Predictions of a model fitted to DFT for known or invented materials.

| Crystal | Symmetry | Method | Predicted VBM–CBM gap [eV] |
|---|---|---|---|
| SbON | P2<sub>1</sub>/c, #14 | ML-HSE06 | 2.54 |